A fitted model's guesses for known or invented materials (not calculations).

We ran ML-GGA-PBEsol on SrGa2Al2Ge2 (P-3m1) and found that its room-temperature resistivity is 41 uOhm cm.